Estimated by a model fitted to DFT

With estimated DFT-HSE06, we obtain for the F-Ga pair (Fᵢ–Ga_C) in 4H-SiC (remark: shallow levels aren't counted) a donor ionization energy (0/+) of 2.1 eV.

With ML-DFT-HSE06, we obtain for the Li-Ta pair (Liᵢ–Ta_Ge) in alpha-quartz GeO₂ (remark: shallow levels aren't counted) an Ec − ε(0/2+) of 1.62 eV.

Calculations on Mg on Zr's site next to interstitial O in HfZrO4 (Pc) (an ordered alloy) with ML-estimated DFT-HSE06 (remark: shallow levels aren't counted) yield a donor ionization energy (0/+) of 4.72 eV.

With estimated DFT-HSE06, we obtain for the Li-Ga pair (Liᵢ–Ga_Si) in sinoite (Si₂N₂O) (remark: shallow levels aren't counted) a donor ionization energy (0/+) of 6.49 eV.

With ML-DFT-HSE06, we obtain for the N-Cl pair (N_O–Cl_O) in cubic Y₂O₃ (Ia3̄, no. 206) (remark: shallow levels aren't counted) an Ec − ε(2-/-) of 0.11 eV.

Calculations on the Co-Sb pair (Coᵢ–Sb_Si) in zinc blende SiGe (F4̄3m, no. 216) (compositionally ordered alloy) with ML-DFT-HSE06 (remark: shallow levels aren't counted) yield a donor ionization energy (0/+) of 0.19 eV.

Calculations on the Li-Cu pair (Liᵢ–Cuᵢ) in monoclinic HfO₂ with ML-estimated DFT-HSE06 (remark: shallow levels aren't counted) yield an Ec − ε(2-/0) of 0.09 eV.

With surrogate DFT-HSE06, we obtain for the Cu-Zn pair (Cuᵢ–Zn_Ga) in GaN (remark: shallow levels aren't counted) a donor ionization energy (0/+) of 1.99 eV.

Calculations on the O-N pair (Oᵢ–N_O) in monoclinic ZrO₂ (P2₁/c, no. 14) with ML-estimated DFT-HSE06 (remark: shallow levels aren't counted) yield an Ec − ε(3+/5+) of 4.39 eV.

Calculations on the Fe-Cd pair (Feᵢ–Cd_Si) in β-Si₃N₄ with estimated DFT-HSE06 (remark: shallow levels aren't counted) yield an Ec − ε(-/0) of 3.71 eV.

Calculations on the Mn-H pair (Mnᵢ–Hᵢ) in AlN with ML-estimated DFT-HSE06 (remark: shallow levels aren't counted) yield a donor ionization energy (0/+) of 2.54 eV.